According to ML-hybrid DFT (HSE06), Ag2PaF7 in C2/c has a double refraction of 0.069.
According to ML-hybrid DFT (HSE06), sodium hexafluoroarsenate(V) in R-3m has a double refraction of 0.006.
According to ML-hybrid DFT (HSE06), FrVOF4 in Pnma has a double refraction of 0.041.
According to ML-HSE06, of the electrons alone, at long wavelengths, ScHfVO6 in Pbcn has a double refraction of 0.104.
At the ML-DFT (r2SCAN) level, β-barium metaborate shows a double refraction of 0.105.
According to ML-r2SCAN and HSE06, europium(II) thiosilicate in P2_1 has a double refraction of 0.043.
At the ML-r2SCANh, of the electrons alone, at long wavelengths level, HfCO4 in P2_12_12 shows a double refraction of 0.106.
According to ML-r2SCAN and r2SCAN+rVV10, LiCd2GaSe2S2 in Cm has a double refraction of 0.058.